Rough figures, taken from calculations and perturbed at random

Within approximate HSE06 hybrid DFT, C_O-F_O in HfO₂ (space group Pca2₁) is found to have a transition level above valence band (-1/-3) of 5.65 eV.
Within approximate HSE06 hybrid DFT, Mg on Si's site next to interstitial C in 4H-SiC (space group P63mc) (remark: Mg_Si–C_i can rearrange into a lower defect) is found to have a transition level below conduction band (+1/0) of 1.72 eV.
Within approximate HSE06 hybrid DFT, F_N-In_Ga in wurtzite GaN is found to have a binding energy (positive if they attract) (Fermi level at the conduction band's bottom) of 0.61 eV.
Hf_Al-Si_Al in theta-Al₂O₃ was studied in approximate HSE06 hybrid DFT, where its transition level above valence band (+2/0) equals 5.3 eV.
N_O-S_O in beta-Ga₂O₃ (space group C2/m) was studied in approximate HSE06 hybrid DFT, where its transition level above valence band (+3/+1) equals 1.19 eV.